{"compound": "glassy (Y₂O₃)₀.₆₃(Sc₂O₃)₀.₃₇", "method": "ML-r2SCAN+rVV10", "remark": "a learned potential made the glass", "formation energy per atom [eV/atom]": -3.77}
{"compound": "glassy (TeO₂)₀.₉₂₅(Al₂O₃)₀.₀₇₅", "method": "ML-r2SCAN+rVV10", "remark": "a learned potential made the glass", "formation energy per atom [eV/atom]": -1.33}
{"compound": "glassy (BaO)₀.₈₈₅(La₂O₃)₀.₀₄₂(GeO₂)₀.₀₇₃", "method": "ML-r2SCAN+rVV10", "remark": "a learned potential made the glass", "formation energy per atom [eV/atom]": -2.85}
{"compound": "melt-quenched amorphous Co₇₅Ta₁₇B₈ (at.%)", "method": "ML-r2SCAN", "remark": "a learned potential made the glass", "formation energy per atom [eV/atom]": 0.04}
{"compound": "glassy Ge₂₁Te₃₃Se₃₇S₉ (at.%)", "method": "ML-r2SCAN+rVV10", "remark": "a learned potential made the glass", "formation energy per atom [eV/atom]": -0.08}
{"compound": "glassy (SnO₂)₀.₆₉₃(In₂O₃)₀.₂₇₅(Na₂O)₀.₀₃₃", "method": "ML-r2SCAN+rVV10", "remark": "a learned potential made the glass", "formation energy per atom [eV/atom]": -1.77}
{"compound": "melt-quenched amorphous W₈₄Y₁₆ (at.%)", "method": "ML-r2SCAN", "remark": "a learned potential made the glass", "formation energy per atom [eV/atom]": 0.50}
{"compound": "amorphous Al51Hf33Y16 oxynitride with 50% N", "method": "ML-r2SCAN+rVV10", "remark": "a learned potential made the glass", "formation energy per atom [eV/atom]": -2.47}